Neural-network predictions

formula; symmetry; functional; birefringence Δn
Fe2OSeSn2Te2; Cc; ML-hybrid DFT (HSE06); 0.464